# Properties predicted by machine learning for possibly hypothetical materials

[ML-r²SCAN] monoclinic In5P3S3 (Cm, monoclinic): bulk modulus = 42.6 GPa
[ML-r2SCAN+rVV10] Y6B2BiTe3 (C2/m): predicted band gap = 0.00 eV
[ML-r2SCAN+U+rVV10] ClH4CoPO4·6H2O (Pmn21): predicted band gap = 3.95 eV
[ML-r2SCAN+rVV10] amorphous In67Zn24Al6Ga3 oxide (remark: a learned potential made the glass): Young's modulus = 107 GPa
[ML-r2SCAN+rVV10] amorphous Hf-Zr-Ta-O (cation ratio Hf:Zr:Ta = 46:36:18) (remark: a learned potential made the glass): formation energy = -3.57 eV/atom
[ML-r2SCAN+rVV10 with HSE06 band edges] Ru (11-20)/monolayer h-BN junction (remark: this method failed a lab check): electron barrier = 2.25 eV
[ML-HSE06 with spin–orbit coupling] In0.0625Al0.9375As0.1875Sb0.8125/In0.1875Al0.8125As0.6875Sb0.3125 heterojunction, strained to InP (110) (remark: this method failed a lab check): hole barrier from the first layer into the second = 0.45 eV
[ML-r2SCAN+rVV10 with HSE06 band edges] orthorhombic InSb (Cmc2_1, orthorhombic), Sb-site vacancy (V_Sb) (remark: further charges may be stable): transition level above valence band (0/-1) = 0.24 eV
[ML-r²SCAN] InAlAs2 (001) with a La2Ni3 overlayer: interface energy = -1.68 J/m²
[ML-r2SCAN+rVV10 with HSE06 band edges] Pm-3m CoAl(111) on P-31m BaSb2O6(11-20) (remark: this method failed a lab check): electron barrier = 0.78 eV
[ML-r2SCAN+rVV10] amorphous La64Co36 oxide (remark: a learned potential made the glass): Young's modulus = 78 GPa
[ML-r²SCAN] Au3Sb2 (Ibam): bulk modulus = 88 GPa
[ML-HSE] monoclinic Sc7Ga2Br7O10 (P2_1, monoclinic): predicted band gap = 4.76 eV
[ML-r²SCAN] monoclinic YMnIn5 (P2/m, monoclinic): formation energy = -0.28 eV/atom
[ML-r2SCAN+rVV10] MgB4O6F2 (P41212): bulk modulus = 84 GPa
[ML-r2SCAN+U] orthorhombic PbCu3As2O8Cl2 (Ibam, orthorhombic): predicted band gap = 1.64 eV
[ML-r2SCAN+rVV10 with HSE06 band edges] monolayer SnO on HfN(100) (remark: this method failed a lab check): electron barrier = 1.26 eV
[ML-r2SCAN+rVV10] Sb3AsO6 (P21): electron effective mass = 1.19 m_e
[ML-r2SCAN+rVV10] R-3m AgScO2(0001) on I4/mcm Mo2B(101) (remark: this method failed a lab check): work of separation = 3.29 J/m²
[ML-r²SCAN] orthorhombic Ti5Nb5Pd (Cmc2_1, orthorhombic) (remark: without LO-TO splitting): highest zone-center phonon = 283 cm-1
[ML-HSE06 with spin–orbit coupling] Ge0.5625Si0.4375/In0.1875Al0.3125Ga0.5As heterojunction, strained to Si (001) (remark: this method failed a lab check): hole barrier from the first layer into the second = 0.20 eV
[an ML model of a learned potential] amorphous Al22.6La12.9Ta4.9O47.6N11.9: density = 5.03 g/cm³
[ML-r2SCAN+rVV10] cubic AlSb (F-43m, cubic): mean linear thermal expansion at 300 K = 4.4 ppm/K
[ML-HSE] amorphous gallium-tin-selenium (29 at.% Ga, 15 at.% Sn and 56 at.% Se) (remark: a learned potential made the glass): predicted gap without tail states = 2.26 eV